Machine-learning estimates, not calculations

Fm-3m Al (111)/P63/mmc Tb (10-11)
functional: ML-predicted r2SCAN+rVV10
work per unit area to separate the interface into two free surfaces: 2.44 J/m²

Fm-3m Rh (110)/P63/mmc AuSn (10-10)
functional: ML-predicted r2SCAN+rVV10
work per unit area to separate the interface into two free surfaces: 3.28 J/m²

Cmcm NiB (111)/P4/mmm CoPt (100)
functional: ML-predicted r2SCAN+rVV10
work per unit area to separate the interface into two free surfaces: 4.6 J/m²

I-4 Ni3P(110) on C2/m Zn2V2O7(021)
functional: ML-predicted r2SCAN+rVV10
remark: this method failed a lab check: work of separation
work per unit area to separate the interface into two free surfaces: 0.77 J/m²